Estimated by a model fitted to DFT

compound & functional & remark & work of separation W_sep [J/m²] \\
\hline
Fm-3m PtIn2(110) on P42/m La2Pd2O5(100) & ML-predicted r2SCAN+rVV10 & this method failed a lab check: work of separation & 1.06 \\
film of face-centered cubic Au(100) on orthorhombic ScGe(111) & ML-predicted r2SCAN+rVV10 & - & 2.33 \\